Machine-learning estimates, not calculations

4H-SiC (P63mc), Cl on C's site next to Cl on Si's site; estimated HSE06 hybrid DFT; association energy ((Cl_C-Cl_Si)^{-} formed from Cl_C^{0} + Cl_Si^{-}, positive if bound) 3.63 eV
diamond (carbon), Be_i–O_C; ML-HSE06 hybrid DFT; association energy (EF at midgap, positive if bound) 2.97 eV
ferroelectric orthorhombic hafnium oxide, vanadium interstitial adjacent to Br replacing O; estimated HSE06 hybrid DFT; association energy (neutral defects, positive if bound) 1.15 eV
sapphire (alumina), V_Al–C_O; ML-HSE06 hybrid DFT; association energy ((C_O-V_Al)^{-} formed from C_O^{2+} + V_Al^{3-}, positive if bound) 4.04 eV
diamond cubic Si (Fd-3m), interstitial F next to interstitial Ni; surrogate HSE06 hybrid DFT; association energy (EF at midgap, positive if bound) 0.21 eV
ordered Hf0.5Zr0.5O2 (Pc, monoclinic), Ta_Hf–P_Zr, chemically ordered alloy; ML-predicted HSE06 hybrid DFT; association energy ((P_Zr-Ta_Hf)^{0} formed from P_Zr^{-} + Ta_Hf^{+}, positive if bound) 0.46 eV
wurtzite aluminum nitride (P63mc, hexagonal), vanadium interstitial adjacent to Li replacing Al; estimated HSE06 hybrid DFT; association energy ((Li_Al-vanadium_i)^{0} formed from Li_Al^{2-} + vanadium_i^{2+}, positive if bound) 3.21 eV
alpha-quartz SiO2 (P3221), Al on Si's site next to Na on Si's site; surrogate HSE06 hybrid DFT; association energy ((Al_Si-Na_Si)^{2+} formed from Al_Si^{0} + Na_Si^{2+}, positive if bound) 1.86 eV